| Crystal | Space group | Case | Theory | Remark | Transition level ε(1+/0) measured from the VBM [eV] |
|---|---|---|---|---|---|
| CaY2S4 | Pnma | fluorine on the sulfur site (F_S) | ML-r2SCAN with HSE06 band edges | further charges may be stable | 2.54 |
| Mg2ZnSb2 | P-42m | native magnesium interstitial (Mg_i) | ML-hybrid DFT (HSE06) | further charges may be stable | 0.65 |
| Nb2AlAg3GeS6 | R3m | germanium antisite on the silver site (Ge_Ag) | ML-r2SCAN with HSE06 band edges | further charges may be stable | 0.88 |
| Li2LuIO6 | R3 | oxygen vacancy (V_O) | ML-DD-RSH-CAM | further charges may be stable | 3.36 |
| CaBi6V4O20 | P-1 | cerium on the calcium site (Ce_Ca) | ML-hybrid DFT (HSE06) | further charges may be stable | 3.41 |
| RhSbP | P21/c | O on P's site | ML-r2SCAN with HSE06 band edges | further charges may be stable | 0.32 |
| Rb2Pd3Se4 | Fddd | nitrogen on the selenium site (N_Se) | ML-hybrid DFT (HSE06) | further charges may be stable | 0.02 |
| K4BaSr3Te12 | C2/m | tellurium vacancy (V_Te) | ML-DD-RSH-CAM | further charges may be stable | 0.31 |
| Sr3B2O6 | C2/c | manganese on the strontium site (Mn_Sr) | ML-hybrid DFT (HSE06) | further charges may be stable | 1.44 |
| TlSbSiO5 | R-3 | chlorine on the oxygen site (Cl_O) | ML-r2SCAN+rVV10 with HSE06 band edges | further charges may be stable | 2.83 |
| K3BrCl2 | P-3m1 | sulfur on the chlorine site (S_Cl) | ML-r2SCAN+rVV10 with HSE06 band edges | further charges may be stable | 1.37 |
| Nb3Sb2Te5 | I-43m | F on Te's site | ML-hybrid DFT (HSE06) | further charges may be stable | 0.71 |
| Bi2Ge3S6 | C2/m | fluorine on the sulfur site (F_S) | ML-hybrid DFT (HSE06) | further charges may be stable | 0.90 |
| K3LiZr3S8 | R-3m | sulfur antisite on the lithium site (S_Li) | ML-hybrid DFT (HSE06) | further charges may be stable | 1.14 |
| Na6CdCl8 | Fm-3m | S on Cl's site | ML-hybrid DFT (HSE06) | further charges may be stable | 1.74 |
| SiC2H4F4 | P-1 | fluorine vacancy (V_F) | ML-r2SCAN+rVV10 with HSE06 band edges | further charges may be stable | 2.70 |